Estimates, from a fitted model

For each compound: ML-estimated band gap [electronvolts]; ML-estimated bulk modulus [gigapascals]
Ca0.95Ba0.05GdCuS3 is 2.40 65
NaB3P2Se10 (I41/a, no. 88) is 2.53 19
Ni0.8Cu0.2Cr2O4 is 2.44 180
BiEuCsS3 is 1.28 28
Er0.01Eu1.99H3Br is 1.95 33
Sn0.86Co0.14S2 is 1.71 36
Al4Ta2BaRb6S15 is 2.78 22
AgTaCs2Se4 is 2.29 15